# Learned estimates of DFT results for materials that may not exist (not first-principles results)

Calculations on Fe3PdPt2 (Imma) with ML-r2SCAN yield a LSPR quality factor −ε′/ε″ (λ = 633 nm) of 0.1. Calculations on W4MnSi2 (Ima2) with ML-r2SCAN yield a LSPR quality factor −ε′/ε″ (λ = 633 nm) of 0.0. Calculations on Y4Mg3Au (P4/mmm) with ML-r2SCAN yield a LSPR quality factor −ε′/ε″ (λ = 633 nm) of 0.2. With ML-r2SCAN, we obtain for monoclinic MgIr (C2/m) a LSPR quality factor −ε′/ε″ (λ = 633 nm) of 0.0.